Approximate values: calculated results with some random noise added.

Note that the approximate r²SCAN with hybrid band edges valence band offset Ev(semiconductor) − Ev(insulator) for amorphous Si0.9Sc0.1O1.95 on Si (remark: a learned potential made the glass; this method failed its lab check) is 5.54 eV.
System: the LaNi₂(110)/trigonal GeO₂(101̄1) interface (remark: this method failed a lab check: a barrier's change between two metals on one substrate); functional: approximate r²SCAN+rVV10 with HSE06 band edges; EF − Ev at the interface: 4.81 eV.
Estimated EF − Ev at the interface for the Cd(101̄0)–single-layer GeS interface (remark: this method failed a lab check: a barrier's change between two contacts, against spectra) (approximate r²SCAN+rVV10 with HSE06 band edges): 1.73 eV.
Estimated EF − Ev at the interface for the Ir(111)/CuBSe₂(103) interface (remark: this method failed a lab check: a barrier's change between two metals on one substrate) (approximate r²SCAN+rVV10 with HSE06 band edges): about 0.92 eV.
